Estimated by a model fitted to DFT

HfO2 [Pca21], nearest-neighbour pair of an interstitial Hf atom and a single Cu atom replacing Hf by ML-estimated HSE06 (remark: shallow levels aren't counted) -> depth of the +3/+2 level below the CBM 5.03 eV